ML-r2SCAN with hybrid band edges, after melting in r2SCAN predicts that amorphous ScTaO4 on Ge (remark: this method failed a lab check) has an electron barrier of 2.1 eV.
ML-r2SCAN with hybrid band edges predicts that amorphous Si0.9In0.1O1.95 on 4H-SiC (remark: a learned potential made the glass; this method failed a lab check) has an electron barrier of 1.6 eV.
ML-r2SCAN with hybrid band edges predicts that the La₀.₆B₀.₄O₁.₅/1L MoS₂ interface (remark: a learned potential made the glass; this method failed a lab check) has an electron barrier of 3.8 eV.
ML-r2SCAN with hybrid band edges gives the ZrₓSi₁₋ₓO₂ (x = 0.7)/1L WS₂ interface (remark: a learned potential made the glass; this method failed a lab check) an electron barrier of 1.6 eV.
ML-r2SCAN with hybrid band edges gives amorphous P2O5 on monolayer MoTe2 (remark: a learned potential made the glass; this method failed a lab check) an electron barrier of 2.0 eV.
ML-r2SCAN with hybrid band edges gives the ScNbO₄/1L MoS₂ interface (remark: a learned potential made the glass; this method failed a lab check) an electron barrier of 1.2 eV.
ML-r2SCAN with hybrid band edges gives the Ga₀.₆Ti₀.₄O₁.₇/4H-SiC interface (remark: a learned potential made the glass; this method failed a lab check) an electron barrier of 0.0 eV.
ML-r2SCAN with hybrid band edges gives the Ga₀.₇Y₀.₃O₁.₅/4H-SiC interface (remark: a learned potential made the glass; this method failed a lab check) an electron barrier of -0.5 eV.